All results below come from a machine-learned surrogate that estimates what the named method would give; none is a calculation or measurement. Some random noise has been added.

ML-estimated r2SCAN puts the best-site segregation energy (interface minus semiconductor interior) for an interface between HfGe2 and Ge(001) containing a single B interstitial (remark: an idealized interface) at about -3.29 eV.
Within ML-estimated r2SCAN, the segregation energy (dopant energy at the best interface site minus that inside the semiconductor) for B occupying one Si site in the interfacial region of NbNi3/Si(001) (remark: an idealized interface) comes to -0.6 eV.
The short answer is that the ML-estimated r2SCAN minimum segregation energy (interface minus semiconductor interior, at the most favourable site) for an interstitial Mn atom at an interface site in the La/Si(111) stack (remark: an idealized interface) is -1.9 eV.
The ML-estimated r2SCAN functional places the best-site segregation energy (interface minus semiconductor interior) for the Cr interstitial at the interface of Si(001) with an overlayer of Cu (remark: an idealized interface) at about -1.2 eV.
With the ML-estimated r2SCAN functional, the segregation energy (negative when the best interface site is more stable than a site inside the semiconductor) for Ta at an interstitial site at the plane of contact between Hf5Ge3 and Si(111) (remark: an idealized interface) works out to about -3.1 eV.
Within ML-estimated r2SCAN, the segregation energy (energy change on moving the dopant from inside the semiconductor to its most stable interface site) for one Fe atom in an interstitial position placed at the NiGe-on-Si(001) interface (remark: an idealized interface) comes to -2.3 eV.
ML-estimated r2SCAN puts the segregation energy per dopant atom for an interface between Nb3Ge and Ge(110) containing the B interstitial (remark: an idealized interface) at -3.99 eV.
